Task: estimate the ML-r²SCAN result for Li4P2S6 (P-3m1) (at 300 K).
Answer: isotopically pure lattice thermal conductivity 1.86 W/(m K)

Task: estimate the ML-r2SCAN+rVV10 result for CHLiO2 (P-1) (at 300 K).
Answer: isotopically pure lattice thermal conductivity 3.04 W/(m K)